Machine-learning estimates, not calculations

2H-WSe2, C_Se-Ti_W complex / ML-predicted HSE06 / fixed-charge binding energy for C_Se(-1) + Ti_W(-1) → C_Se–Ti_W(-2) -0.13 eV
zinc-blende ZnSe, interstitial C and the Li_Zn substitutional defect on neighbouring sites / ML-estimated HSE06 / energy lowering upon pairing, Li_Zn(-1) + C_i(-1) → Li_Zn–C_i(-2) -0.18 eV
ZrO2 (P42/nmc), Ge on interstitial sites with charge +2, tetragonal / estimated r2SCAN / migration barrier 1.89 eV
β-Si3N4, Zn occupying one Si site directly beside substitutional Hf on the Si site / surrogate HSE06 (remark: shallow levels aren't counted) / ε(-1/-2) − E_V 1.55 eV
bixbyite In2O3 (Ia-3), Ti on the In site paired with a W atom occupying an In site / ML-predicted HSE06 / pair binding energy at total charge +3 -0.51 eV
diamond cubic Si (Fd-3m), defect pair of vanadium in an interstitial position and chlorine in an interstitial position / surrogate HSE06 / binding energy (energy cost of separating the pair) for Cl<sub>i</sub>[1+] + vanadium<sub>i</sub>[1+] ⇌ (Cl<sub>i</sub>–vanadium<sub>i</sub>)[2+] 0.53 eV
zinc-blende InP (F-43m), single C interstitial with Si substituting for In as its nearest neighbour / ML-estimated HSE06 (remark: shallow levels aren't counted) / transition level above valence band (+3/+1) 0.14 eV
HfO2, diffusing N interstitials with charge -3, polar orthorhombic / surrogate r2SCAN / migration energy 1.33 eV
orthorhombic Si2N2O, Te substituting for O paired with the Re_Si substitutional defect at nearest-neighbour distance / ML-HSE06 (remark: shallow levels aren't counted) / transition level below conduction band (+2/+1) 5.52 eV
Sc2O3 (Ia-3), vacancy-mediated yttrium diffusion, bixbyite, on Sc's site, paired with a vacancy of Sc, charge -3 / surrogate r2SCAN / kinetic barrier to long-range diffusion 2.82 eV
wurtzite GaN, Lu on Ga's site next to interstitial Ni / estimated HSE06 / energy lowering upon pairing, Lu_Ga(0) + Ni_i(+2) → Lu_Ga–Ni_i(+2) 0.2 eV
TiC (Fm-3m), vacancy-mediated Sn diffusion, rock-salt, on C's site, paired with a vacancy of C / estimated r2SCAN / migration barrier 5.6 eV